Machine-learning estimates, not calculations

hexagonal TaSi2(0001) with a cubic RuAl(100) overlayer; ML-predicted r2SCAN+rVV10; separation work 5.98 J m⁻²
Fm-3m Cu(100) on P21/c Co2Al9(001); ML-predicted r2SCAN+rVV10; separation work 3.19 J m⁻²
P21/c Ca3WO6(010) on R3m MoS2(0001); ML-predicted r2SCAN+rVV10; separation work 0.41 J m⁻²
cubic GaP(110) with a cubic Ca3SnO(110) overlayer; ML-predicted r2SCAN+rVV10; separation work 0.96 J m⁻²
monoclinic Ga4GeO8(001) with a monoclinic CoGe(110) overlayer; ML-predicted r2SCAN+rVV10 (remark: this method failed a lab check: work of separation); separation work 1.45 J m⁻²
Pm-3m Sr3SnO(110) on P-3m1 Ni2In3(01-11); ML-predicted r2SCAN+rVV10; separation work 1.08 J m⁻²
orthorhombic CaSnO3(001) with a trigonal Ti2O(0001) overlayer; ML-predicted r2SCAN+rVV10 (remark: this method failed a lab check: work of separation); separation work 5.53 J m⁻²
monoclinic In2Ge2O7(010) with a tetragonal Pt2Si(101) overlayer; ML-predicted r2SCAN+rVV10 (remark: this method failed a lab check: work of separation); separation work 1.39 J m⁻²
rhombohedral Cr2O3(01-12) with a TaN(10-10) (P-62m) overlayer; ML-predicted r2SCAN+rVV10 (remark: this method failed a lab check: work of separation); separation work 2.61 J m⁻²
Pm-3m PrCd(100) on P6222 NbGe2(10-11); ML-predicted r2SCAN+rVV10; separation work 2.88 J m⁻²
cubic SrO(100) with a rhombohedral LiPb(01-12) overlayer; ML-predicted r2SCAN+rVV10 (remark: this method failed a lab check: work of separation); separation work 0.68 J m⁻²
Im-3m Fe(110) on Pmn21 AgCu2PS4(110); ML-predicted r2SCAN+rVV10 (remark: this method failed a lab check: work of separation); separation work 2.16 J m⁻²
tetragonal Zr9S2(001) with a tetragonal WB(001) overlayer; ML-predicted r2SCAN+rVV10; separation work 4.07 J m⁻²
hexagonal Nb5N6(0001) with a cubic NdCd(111) overlayer; ML-predicted r2SCAN+rVV10; separation work 3.32 J m⁻²
Im-3m W(100) on F-43m CdSe(110); ML-predicted r2SCAN+rVV10 (remark: this method failed a lab check: work of separation); separation work 2.28 J m⁻²
cubic TiRu(100) with a hexagonal Ta3AlC2(0001) overlayer; ML-predicted r2SCAN+rVV10; separation work 5.47 J m⁻²